Machine-learning estimates, not calculations

compound  symmetry  case  theory  result
wurtzite AlN  -  Mn substituting for Al paired with a missing N atom  ML-predicted HSE06  Fermi-level-dependent binding energy at mid-gap 1.52 eV
quartz-type GeO2  -  substitutional S on the O site next to Si occupying one O site  ML-HSE06  E_B (neutral) 1.14 eV
HfO2  Pca21  La atom occupying a Hf site paired with an O atom at an interstitial site  ML-HSE06  energy gain upon La_Hf(-1) + O_i(+2) → La_Hf–O_i(+1) 1.01 eV
bixbyite Y2O3  -  complex of substitutional Mn on the Y site and the Ta-on-Y substitution at nearest-neighbour separation  estimated HSE06  binding energy (positive if they attract) (Mn_Y(-1) + Ta_Y(+1) → Mn_Y–Ta_Y(0)) 0.75 eV